Learned estimates of DFT results:

When orthorhombic YMgLiSe₃ in Cmcm, No. 63 is calculated with ML-DFT-HSE06, the predicted band gap is 2.62 eV.
We ran ML-DFT-r2SCAN on SnSr on an a-ZrO₂ substrate (remark: a learned potential made the glass; this method failed a lab check) and found that its effective work function is 3.54 eV.